Rough figures, taken from calculations and perturbed at random

| formula | system | functional | remark | result |
|---|---|---|---|---|
| In0.5Ga0.5As, with In and Ga in alternate (001) planes (the real alloy is mostly random) | Ga vacancy | approximate HSE06 | v_Ga can rearrange into a lower defect | -2/-3 thermodynamic level below the CBM -0.08 eV |
| cubic GaP | complex of S substituting for P and a vacancy on the P site | approximate HSE06 | the host may rearrange around S_P–v_P(0); S_P–v_P(-1) can rearrange into a lower defect; the host may rearrange around S_P–v_P(-1); S_P–v_P can rearrange into a lower defect | transition level below conduction band (0/-1) 0.64 eV |
| sinoite (Si2N2O) | missing nitrogen atom | approximate HSE06 | v_N can rearrange into a lower defect | ε(-1/-2) measured down from the conduction band edge 0.77 eV |
| monoclinic HfO2 | Ba_Hf-N_O complex | approximate HSE06 | the host may rearrange around Ba_Hf–N_O(+3) | transition level below conduction band (+3/+2) 4.09 eV |